These notes report only estimates from a machine-learned model of what the named methods would give, not calculations or measurements. Some random noise has been added.

For S on Ge's site next to interstitial O in diamond-cubic Ge (Fd-3m), the ML-DFT-HSE06 association energy for neutral defects (> 0 is attractive) is 0.5 eV.
The ML-DFT-r2SCAN value of the segregation energy (negative when the best interface site is more stable than a site inside the semiconductor) for a single Zn interstitial at the Ge(100) face beneath a layer of CaGe (CrB type) (remark: an idealized interface) is about -1.0 eV.
The table lists the ML-DFT-HSE06 binding energy for neutral pair from neutral constituents (positive if bound) for interstitial Fe next to interstitial Ni in wurtzite ZnO (P63mc) as about 1.5 eV.
Here the trapping energy (energy released when the neutral cluster binds one more neutral interstitial) for a monovacancy with three Te substituted in its first shell in Ge after capturing the S interstitial is given by ML-DFT-HSE06 as 1.2 eV.
System: a film of Cu(001) on MgB2(10-11) with N at 0.15 monolayer coverage at the interface (remark: not checked against measurements); functional: ML-DFT-r2SCAN; interfacial work of separation (both surfaces relaxed, impurity retained by the one that binds it more strongly): 2.0 J m-2.
The short answer is that the ML-DFT-HSE06 total association energy (energy released when the vacancy and all dopants come together, all species neutral) for a vacancy decorated with one N and one Al on adjacent substitutional sites in α-Ge is 2.41 eV.
We consider Ga-site vanadium adjacent to the As vacancy in gallium arsenide GaAs, for which the ML-DFT-HSE06 binding energy for neutral pair from neutral constituents (isolated defects minus complex) is about 1.4 eV.
For the Au(111)/Ta-terminated Ta2N(0001) interface after the addition of 11.4 atoms/nm² of N (remark: this method has passed no lab check, and failed one on pairs that react), ML-r2SCAN+rVV10 gives the separation energy per unit area (after relaxation, impurity kept on the side that minimizes the energy) as 1.0 J m-2.
